Calculated results with some random noise added

approximate HSE06 hybrid DFT gives Zr on Hf's site next to interstitial Li in monoclinic HfO2 [P21/c] (remark: some electrons of Zr_Hf–Li_i(0) may be the host's own; some electrons of Zr_Hf–Li_i(-1) may be the host's own) a (0/-1) acceptor level above the valence band of 4.93 eV.